To the reader: each result here is what a machine-learned model estimates the named functional would give, not a calculation or measurement. Some random noise has been added.

Here the interfacial work of separation (both surfaces relaxed, impurity retained by the one that binds it more strongly) for an overlayer of TiN(001) on Nb2O5(111) (B-type pentoxide structure) with O at an areal density of 12.9 nm^-2 at the buried interface (remark: this method failed a lab check: a work of adhesion's change between two substrates) is given by ML-r2SCAN+rVV10 as 0.37 J/m2.
Applied to Cu(111) bonded to Y2O3(110) (bixbyite structure) with 2/3 ML of N in between (remark: not checked against measurements), ML-r2SCAN gives the work of separation after relaxation as 0.12 J/m².
Property: relaxed separation work (lower of the values for leaving the impurity on the film or on the substrate); system: Cr(110) in contact with fluorite-type CaF2(111) across an interface containing a sheet density of 3.9e14 F atoms per cm² (remark: not checked against measurements); ML-r2SCAN value: about 0.54 J/m².
Entry for the interface between AgMg(110) and fluorite-type CoSi2(111) containing N impurities at 4.9e14 cm⁻² (remark: not checked against measurements): ML-r2SCAN relaxed interfacial work of separation = 2.1 J/m2.
Entry for Al(111) deposited over F at an areal density of 9.7 nm^-2 on B-ended aluminium diboride-type AlB2(0001) (remark: this method has passed no lab check, and failed one on pairs that react): ML-r2SCAN+rVV10 separation energy per unit area (after relaxation, impurity kept on the side that minimizes the energy) = 2.4 J/m2.
The predicted relaxed separation work (lower of the values for leaving the impurity on the film or on the substrate) for Au(111) bonded to tungsten carbide-type MoC(10-10) with N at an areal density of 8.9 nm^-2 in between (remark: this method has passed no lab check, and failed one on pairs that react), using ML-r2SCAN+rVV10, is 0.6 J/m2.
System: Al(001) bonded to ζ-Fe2N-type Mo2C(110) with Mg impurities at 1.3e15 cm⁻² in between (remark: this method has passed no lab check, and failed one on pairs that react); functional: ML-r2SCAN+rVV10; separation energy per unit area (after relaxation, impurity kept on the side that minimizes the energy): about 1.70 J/m².
Next is the Au(111)/rutile-type RuO2(101) junction incorporating Mg at 0.54 monolayer coverage (remark: this method has passed no lab check, and failed one on pairs that react), where ML-r2SCAN+rVV10 puts the work of separation after relaxation at 1.77 J/m2.
Here the work of separation (relaxed, with the impurity staying on whichever surface gives the lower energy) for a layer of Bi(0001) on a substrate of β-gallia-type Ga2O3(100) with a sheet density of 1.1e15 Al atoms per cm² sandwiched between them (remark: not checked against measurements) is given by ML-r2SCAN as 0.6 J/m².
This section concerns a layer of Co(0001) on a substrate of LaScO3(100) (orthorhombic perovskite structure) with 13.9 F atoms per square nanometre sandwiched between them (remark: this method failed a lab check: a work of adhesion's change between two substrates), whose interfacial work of separation in ML-r2SCAN+rVV10 is about 1.29 J/m2.
As for the Sb(0001)/Nb-ended aluminium diboride-type NbB2(0001) interface with 0.29 ML of N (remark: this method has passed no lab check, and failed one on pairs that react), the relaxed work of separation (impurity left on the energetically preferred surface) with ML-r2SCAN+rVV10 comes out at 1.67 J/m².
For wurtzite-type AlN(11-20) coated with Re(0001), with Mn at a coverage of 0.69 ML at the boundary (remark: this method failed its lab check), the ML-r2SCAN+rVV10 film-substrate work of separation (including relaxation, with the impurity remaining on the surface where it is more stable) is 3.41 J/m2.
